ML-r2SCAN+rVV10 with HSE06 band edges gives R-3m LaCuO2 (01-12) covered by P4/nmm ThOS (001) a valence band discontinuity ΔE_v (positive if higher in ThOS) of -0.17 eV.

ML-r2SCAN+rVV10 with HSE06 band edges gives P-31m SrSb2O6 (10-12) covered by I4/mmm Ba2PbO4 (001) a valence band discontinuity ΔE_v (positive if higher in Ba2PbO4) of 1.32 eV.

ML-r2SCAN+rVV10 with HSE06 band edges predicts that I4/mmm Ca4P2O (001) covered by P-4m2 InGaSb2 (100) [zincblende (110)] has a valence band discontinuity ΔE_v (positive if higher in InGaSb2) of 0.94 eV.

ML-r2SCAN+rVV10 with HSE06 band edges gives I-42d CuPN2 (100) covered by P-3m1 HfSe2 (0001) a valence band discontinuity ΔE_v (positive if higher in HfSe2) of 0.50 eV.

ML-r2SCAN+rVV10 with HSE06 band edges predicts that P-43m Cu3VSe4 (110) covered by Fm-3m Xe (110) has a valence band discontinuity ΔE_v (positive if higher in Xe) of -3.65 eV.

ML-r2SCAN+rVV10 with HSE06 band edges predicts that Pm-3m Mg3NF3 (100) covered by P-3m1 CaMg2Bi2 (0001) has a valence band discontinuity ΔE_v (positive if higher in CaMg2Bi2) of 3.70 eV.

ML-r2SCAN+rVV10 with HSE06 band edges predicts that P4mm BaTiO3 (100) covered by Fm-3m Xe (100) has a valence band discontinuity ΔE_v (positive if higher in Xe) of -0.91 eV.

ML-r2SCAN+rVV10 with HSE06 band edges predicts that Pnma CaZrO3(100) on F-43m InSb(110), fit 2 has a valence band discontinuity ΔE_v (positive if higher in CaZrO3) of -3.57 eV.

ML-r2SCAN+rVV10 with HSE06 band edges predicts that I4_1/a HfGeO4 (001) covered by I4_1/amd TiO2 (101) has a valence band discontinuity ΔE_v (positive if higher in TiO2) of 0.50 eV.

ML-r2SCAN+rVV10 with HSE06 band edges gives Fd-3m Ge (110) covered by P-1 Nb2Se9 (010), fit 3 a valence band discontinuity ΔE_v (positive if higher in Nb2Se9) of -0.75 eV.

ML-r2SCAN+rVV10 with HSE06 band edges gives P4_2/mnm SnO2 (110) covered by P6_3/mmc GaSe (0001), fit 2 a valence band discontinuity ΔE_v (positive if higher in GaSe) of 3.08 eV.

ML-r2SCAN+rVV10 with HSE06 band edges gives P-3m1 CaCd2Sb2(0001) on P-3m1 MgAl2C2(10-11), fit 3 a valence band discontinuity ΔE_v (positive if higher in CaCd2Sb2) of 0.51 eV.

ML-r2SCAN+rVV10 with HSE06 band edges predicts that P4mm BaTiO3 (110) covered by Pnma SrCaGe (001) has a valence band discontinuity ΔE_v (positive if higher in SrCaGe) of 3.21 eV.

ML-r2SCAN+rVV10 with HSE06 band edges gives P4_12_12 TeO2 (110) covered by Pnma LaLuO3 (001) a valence band discontinuity ΔE_v (positive if higher in LaLuO3) of 0.08 eV.

ML-r2SCAN+rVV10 with HSE06 band edges predicts that P4/ncc Sr3SiO5(101) on I4/mmm Ca4Bi2O(001) has a valence band discontinuity ΔE_v (positive if higher in Sr3SiO5) of -3.65 eV.

ML-r2SCAN+rVV10 with HSE06 band edges predicts that P31c Si3N4 (10-10) covered by P3_121 Te (10-10) has a valence band discontinuity ΔE_v (positive if higher in Te) of 1.77 eV.

ML-r2SCAN+rVV10 with HSE06 band edges predicts that F-43m BN (100) covered by Pnma NdBO3 (100), fit 2 (remark: 4f levels left out) has a valence band discontinuity ΔE_v (positive if higher in NdBO3) of -2.48 eV.

ML-r2SCAN+rVV10 with HSE06 band edges predicts that Pnma MoO3(100) on P-3m1 HfSe2(0001) has a valence band discontinuity ΔE_v (positive if higher in MoO3) of -2.89 eV.

ML-r2SCAN+rVV10 with HSE06 band edges predicts that Pmc21 AlGaN2(100) [wurtzite (11-20)] on R-3m Sr3P2O8(01-12), fit 2 has a valence band discontinuity ΔE_v (positive if higher in AlGaN2) of 1.81 eV.

ML-r2SCAN+rVV10 with HSE06 band edges predicts that Pca2_1 PtGeSe (010) covered by P6_3mc AlN (0001)B has a valence band discontinuity ΔE_v (positive if higher in AlN) of -1.51 eV.

ML-r2SCAN+rVV10 with HSE06 band edges predicts that P-1 Ca2V2O7(101) on R3m MoS2(0001) has a valence band discontinuity ΔE_v (positive if higher in Ca2V2O7) of -1.82 eV.

ML-r2SCAN+rVV10 with HSE06 band edges gives F-43m GaAs (110) covered by P6_3mc MgTe (10-10) a valence band discontinuity ΔE_v (positive if higher in MgTe) of -0.79 eV.

ML-r2SCAN+rVV10 with HSE06 band edges gives P4/nmm PbBrF (001) covered by P-3m1 SnS2 (0001) a valence band discontinuity ΔE_v (positive if higher in SnS2) of 0.37 eV.

ML-r2SCAN+rVV10 with HSE06 band edges gives P-3m1 BaMg2P2 (10-11) covered by Pm-3m KMgF3 (100) a valence band discontinuity ΔE_v (positive if higher in KMgF3) of -5.87 eV.